# Predictions of a model fitted to DFT for materials that may not exist

With ML-r2SCAN, we obtain for Bi2RhZn (Cmcm) a unscreened plasma energy of free electrons of 3.8 eV. Calculations on VTa₂B₆ (#191) with ML-r2SCAN yield a unscreened plasma energy of free electrons of 6.5 eV. With ML-r2SCAN, we obtain for Fe6Ir7Ga (R-3) a unscreened plasma energy of free electrons of 2.6 eV. With ML-r2SCAN, we obtain for Al₄PtLaGe₂ (#164) a unscreened plasma energy of free electrons of 3.5 eV. Calculations on Y2Ru2GeSi (P4mm) with ML-r2SCAN yield a unscreened plasma energy of free electrons of 3.3 eV. With ML-r2SCAN, we obtain for ordered HfZrBiSb₀.₄As₀.₆ (#1) a unscreened plasma energy of free electrons of 2.1 eV. With ML-r2SCAN, we obtain for Cu3Zn2Ge (Cmmm) a unscreened plasma energy of free electrons of 7.4 eV. With ML-r2SCAN, we obtain for Ti3Au4C2 (P-3m1) a unscreened plasma energy of free electrons of 3.5 eV.